Estimates, from a fitted model

Importantly, the ML-estimated static dielectric constant of Ba2Ta0.01Nb0.99InMo0.02O6.06 is 20.2. Importantly, the ML-estimated static dielectric constant of Gd₂ZnRuSe₂O₁₂ is 9.7.